Please note that all values here are machine-learned estimates of the indicated method's results, not actual calculations or measurements. Some random noise has been added.

Within ML-predicted r2SCAN, the segregation energy (energy change on moving the dopant from inside the semiconductor to its most stable interface site) for one In atom in place of a host Ge atom at the interface of Ge(111) with an overlayer of TaGe2 (remark: an idealized interface) comes to about -0.98 eV.
The ML-predicted r2SCAN result for the interfacial segregation energy of the VN/Si(110) heterointerface hosting the Mo interstitial (remark: an idealized interface) is about -0.75 eV.
ML-predicted r2SCAN segregation energy (minimum dopant energy over interface sites minus its energy within the semiconductor) for the Cu/Si(001) heterointerface hosting a substitutional Bi atom (remark: an idealized interface): -0.60 eV.
With the ML-predicted r2SCAN functional, the solute segregation energy (energy with the dopant at its preferred interface site less that with it in the semiconductor) for the HfGe/Si(110) interface with interstitial Li (remark: an idealized interface) works out to -0.5 eV.
Based on ML-predicted r2SCAN, the interface segregation energy (referenced to the dopant inside the semiconductor, negative if the best interface site attracts it) for Mg at a site normally held by Ge at the interface of Pt (fcc) on Ge(110) (remark: an idealized interface) is estimated at -2.5 eV.
For the Nb/SiGe(001) heterointerface hosting a single F interstitial (remark: an idealized interface), the segregation energy (energy change on moving the dopant from inside the semiconductor to its most stable interface site) expected from ML-predicted r2SCAN is -0.9 eV.
